## Ca2Au3SnSi4 (space group P-4m2)
ML-r2SCAN results
reflectance (650 nm): 50.6 %

## orthorhombic La3AsS2 (space group Immm, orthorhombic)
ML-r2SCAN+rVV10 results
mean sound speed: 3.10 km/s

## rhombohedral Ca2CoRh12W (space group R-3m, rhombohedral)
ML-r2SCAN results
reflectance (450 nm): 65.9 %

## tetragonal Sc4SiSn2Sb2Ru27 (space group P4/mmm, tetragonal)
ML-r2SCAN results
highest plasma frequency: 4.26 eV

## orthorhombic GdBTeBrCl3 (space group Pnma, orthorhombic)
ML-r2SCAN+rVV10 and r2SCAN results
electron Frohlich coupling: 9.4

## monoclinic Ta2NiPd6 (space group C2/m, monoclinic)
ML-r2SCAN results
wavelength (dip in reflectance): 498 nm

## monoclinic CaYNiTaO6 (space group P2_1, monoclinic)
ML-r2SCAN+U results
hole mass (along c): 6.5 m_e

## rhombohedral Tl3Mn3CrS8 (space group R-3m, rhombohedral)
ML-r2SCAN results
magnetisation: 0.504 T

## tetragonal BaCo6Sn2 (space group P4/mmm, tetragonal)
ML-r2SCAN results
reflectance (450 nm): 50.3 %

## orthorhombic HgCd3Se4 (space group Pmn2_1, orthorhombic), substitutional neodymium impurity at the cadmium site, under the most favorable growth conditions for the defect
ML-r2SCAN+rVV10 with HSE06 band edges results
remark: further charges may be stable
formation energy with Fermi level at valence band top (charge +1): 0.11 eV

## Sc4Pt5Zn (space group P4/mmm)
ML-r2SCAN results
mean interband ε2 from 800 to 2500 nm: 25.1

## hexagonal MoN(11-20)/hexagonal BaAgSb(10-10)
ML-r2SCAN+rVV10 results
shortest distance across: 2.21 Å